formula  symmetry  case  theory  result
AsS5  Cmmm  -  ML-r2SCAN+rVV10  imaginary dielectric function ε_2 (interband only) at 1.25 eV 4.6
Ac(SeO4)Cl  C2/m  at 300 K  ML-r2SCAN+U  lattice thermal conductivity 1.3 W/m·K
InP0.4375As0.5625/Hg0.125Cd0.875S0.6875Se0.3125, strained to InP (110)  -  -  ML-HSE06+SOC  estimated band gap of Hg0.125Cd0.875S0.6875Se0.3125 1.6 eV
P8H8Cl2N2OSTe  P-1  -  ML-r2SCAN+rVV10  density of states effective mass of holes 4 mₑ